formula & symmetry & system & method & remark & result \\
\hline
Cu$_{2}$ZnSnS$_{4}$ (100) [I-4] deposited on Cu$_{2}$HgGeS$_{4}$ (001) [I-42m] & - & - & ML-r2SCAN+rVV10 with HSE06 band edges & - & valence offset (film less substrate) -0.7 eV \\
Ga6 La1 O12 Sb1 & P2 & - & ML-r2SCANh & - & electronic permittivity 3.6 \\
Sc2Se3 & C2/m & Al on Sc's site & ML-hybrid DFT (HSE06) & further charges may be stable & transition level above valence band (0/-1) 1.8 eV \\
amorphous cobalt-tungsten (72 at.% Co and 28 at.% W) & - & - & ML-DFT (r2SCAN) & a learned potential made the glass; the modulus is about 15% above a fully relaxed glass's & Young's modulus 189 GPa \\
ZnBiSn2 & I-4 & - & ML-hybrid DFT (HSE06) & - & predicted band gap 0.0 eV \\
In3 S6 Sc1 & P2$_{1}$/m & - & ML-r2SCAN+rVV10 & - & mean lattice thermal conductivity with one isotope of each element at 300 K by the Boltzmann equation in r2SCAN 1.3 W/(m K) \\
amorphous Ge40Te34Al19Ba7 oxide & - & - & ML-r2SCAN+rVV10 & a learned potential made the glass & Young's modulus 55 GPa \\
Be1 Ca1 Mg1 P2 & Cmc2$_{1}$ & - & ML-hybrid DFT (HSE06) & - & electronic permittivity 7.8 \\